ML estimates for known or invented materials:

Compound  Symmetry  Method  Remark  Result
ZnAs2  #15  ML-DFT-r2SCAN  -  gap to the next-higher conduction band 0.30 eV
LiNO3  R3c  ML-DFT-r2SCAN  -  F_vib including zero-point energy at 298 K 79 meV/atom
junction between AlAs1−xPx (x = 0.6875) and Si1−xGex (x = 0.0625), coherently strained to (001)-oriented Si0.4375Ge0.5625  -  ML-HSE06 + SOC  -  estimated bandgap of Si0.9375Ge0.0625 0.82 eV
amorphous Si60Ca26Zr14 oxide  -  ML-r2SCAN+rVV10  a learned potential made the glass  mean bond distance 1.963 Å